According to ML-r2SCAN+rVV10 with HSE06 band edges, Pnma LaCrO3(100) grown on C2/c Ba2ZnO3(001) has a VBO (LaCrO$_3$ − Ba$_2$ZnO$_3$) of 0.4 eV.